Learned estimates of DFT results (not simulated directly):

Calculations on Ag3PtRu4 (Pmmm) with ML-r2SCAN yield a formation energy from the elements of 0.19 eV atom⁻¹.
With ML-r2SCANh, we obtain for Y8Fe3Si3Ag2As4 (P63mc) a formation energy from the elements of -0.98 eV atom⁻¹.
Calculations on Zr3CrMn8 (R3m) with ML-r2SCAN yield a formation energy from the elements of -0.05 eV atom⁻¹.
Calculations on MgOs2 (R32) with ML-r2SCAN yield a formation energy from the elements of 0.13 eV atom⁻¹.
With ML-r2SCAN, we obtain for AlMg11Y (C2/m) a formation energy from the elements of -0.05 eV atom⁻¹.
Calculations on Sc3PdZn3Ge2 (P-62m) with ML-r2SCAN yield a formation energy from the elements of -0.73 eV atom⁻¹.
With ML-r2SCAN+D4, we obtain for Pb2SrAs2 (R-3m) a formation energy from the elements of -0.65 eV atom⁻¹.
Calculations on Ni2Ra2KF9 (R3m) with ML-r2SCAN+U yield a formation energy from the elements of -3.24 eV atom⁻¹.